According to ML-r²SCAN+rVV10 with HSE06 band edges, O on As's site in InAs (P63mc) (remark: further charges may be stable) has a (+1/0) thermodynamic transition level above the valence band edge of 0.44 eV.

According to ML-r²SCAN with HSE06 band edges, a missing strontium atom (VSr) in Ag2SrP4O12 (P4/nbm) (remark: further charges may be stable) has a (+1/0) thermodynamic transition level above the valence band edge of 0.26 eV.

According to ML-hybrid DFT (HSE06), interstitial lithium (Li_i) in Li6NCl3 (Ibca) (remark: further charges may be stable) has a (+1/0) thermodynamic transition level above the valence band edge of 3.57 eV.

According to ML-hybrid DFT (HSE06), Cl on O's site in TiO2 (Pbca) (remark: further charges may be stable) has a (+1/0) thermodynamic transition level above the valence band edge of 3.78 eV.

According to ML-DD-RSH-CAM, interstitial nitrogen (N_i) in Hf2N2Te (P4_2/nmc) (remark: further charges may be stable) has a (+1/0) thermodynamic transition level above the valence band edge of 0.07 eV.

According to ML-r²SCAN with HSE06 band edges, a missing gadolinium atom (VGd) in BiGd9O15 (P-1) (remark: further charges may be stable) has a (+1/0) thermodynamic transition level above the valence band edge of 0.54 eV.

At the ML-DD-RSH-CAM level, chlorine replacing selenium (ClSe) in RuBiSe (P2_1/c) (remark: further charges may be stable) shows a (+1/0) thermodynamic transition level above the valence band edge of 0.73 eV.

According to ML-DD-RSH-CAM, a missing hydrogen atom (VH) in BeBaRb3Cs3H10 (Pna2_1) (remark: further charges may be stable) has a (+1/0) thermodynamic transition level above the valence band edge of 3.51 eV.

According to ML-hybrid DFT (HSE06), Ag on Al's site in Ga7AlAs8 (F-43m) (remark: further charges may be stable) has a (+1/0) thermodynamic transition level above the valence band edge of 0.01 eV.

At the ML-hybrid DFT (HSE06) level, Zr on Sc's site in ScGa3N4 (Cm) (remark: further charges may be stable) shows a (+1/0) thermodynamic transition level above the valence band edge of 3.37 eV.

At the ML-hybrid DFT (HSE06) level, fluorine replacing oxygen (FO) in Cs3IO5 (Cmcm) (remark: further charges may be stable) shows a (+1/0) thermodynamic transition level above the valence band edge of 1.77 eV.

According to ML-PBE0, Ag incorporated on the Be sublattice in hexagonal BeO (P63mc, #186) (remark: further charges may be stable) has a (+1/0) thermodynamic transition level above the valence band edge of 1.63 eV.

According to ML-hybrid DFT (HSE06), antisite silicon on the beryllium sublattice (SiBe) in SnBe2SiAs4 (I-4) (remark: further charges may be stable) has a (+1/0) thermodynamic transition level above the valence band edge of 1.29 eV.

According to ML-DD-RSH-CAM, a missing oxygen atom (VO) in HfZn2O4 (P-1) (remark: further charges may be stable) has a (+1/0) thermodynamic transition level above the valence band edge of 4.00 eV.

At the ML-hybrid DFT (HSE06) level, Cl on O's site in C7H12Ag3N3O6S (P-1) (remark: further charges may be stable) shows a (+1/0) thermodynamic transition level above the valence band edge of 1.27 eV.

At the ML-r²SCAN with HSE06 band edges level, antisite gallium on the cadmium sublattice (GaCd) in GaCd2AlS4 (Pmn2_1) (remark: further charges may be stable) shows a (+1/0) thermodynamic transition level above the valence band edge of 1.96 eV.

At the ML-r²SCAN+rVV10 with HSE06 band edges level, antisite iodine on the thallium sublattice (ITl) in Tl3BI3 (P2_1/m) (remark: further charges may be stable) shows a (+1/0) thermodynamic transition level above the valence band edge of 0.63 eV.

At the ML-hybrid DFT (HSE06) level, lanthanum replacing mercury (LaHg) in HgMg2Se3 (Cc) (remark: further charges may be stable) shows a (+1/0) thermodynamic transition level above the valence band edge of 2.20 eV.

At the ML-hybrid DFT (HSE06) level, fluorine replacing selenium (FSe) in FeSe2 (Pnnm) (remark: further charges may be stable) shows a (+1/0) thermodynamic transition level above the valence band edge of 0.25 eV.

According to ML-hybrid DFT (HSE06), oxygen replacing nitrogen (ON) in Zr3N4 (I-43d) (remark: further charges may be stable) has a (+1/0) thermodynamic transition level above the valence band edge of 1.53 eV.

According to ML-DD-RSH-CAM, a missing tellurium atom (VTe) in SiTeS (P3m1) (remark: further charges may be stable) has a (+1/0) thermodynamic transition level above the valence band edge of 0.64 eV.

At the ML-hybrid DFT (HSE06) level, a missing oxygen atom (VO) in RhNiNa10ICl4O9 (P-1) (remark: further charges may be stable) shows a (+1/0) thermodynamic transition level above the valence band edge of 0.78 eV.

According to ML-DD-RSH-CAM, strontium replacing mercury (SrHg) in Rh2HgSe4 (Fd-3m) (remark: further charges may be stable) has a (+1/0) thermodynamic transition level above the valence band edge of 0.07 eV.

According to ML-r²SCAN with HSE06 band edges, the lithium interstitial (Li_i) in MoCaSr2O6 (P2_1/c) (remark: further charges may be stable) has a (+1/0) thermodynamic transition level above the valence band edge of 3.23 eV.